ML estimates for known or invented materials (not simulated directly):

Q: What does ML-DFT (r2SCAN) give for Al2 Cr2 Pd15 Sn4 in Im-3?
A: The Q$_{LSP}$ (−ε′/ε″) at 633 nm is 0.2.